Approximate values from a learned model for materials that may not exist (not simulated directly)

Calculations on PtSe2 [P21/c] (at 300 K) with ML-r2SCAN+rVV10 yield a phonon thermal conductivity of the isotopically pure crystal of 24.0 W/mK.